the MgB$_{2}$C$_{2}$ (112) surface (space group Cmce) (from the bulk band edges) was studied in ML-DFT (r2SCAN), where its ionization potential equals 4.8 eV.
the FrO (0001) surface (space group P6$_{3}$/mmc) (from the bulk band edges) was studied in ML-r2SCAN+rVV10, where its ionization potential equals 1.9 eV.
Within ML-DFT (r2SCAN), the (11-1) surface of LaTaO4 (space group C2/c) (from the bulk band edges) is found to have an ionization potential of 5.4 eV.
The (001) surface of ErAsTe (space group Pnma) (from the bulk band edges) was studied in ML-hybrid DFT (HSE06) (remark: 4f levels left out), where its ionization potential equals 5.0 eV.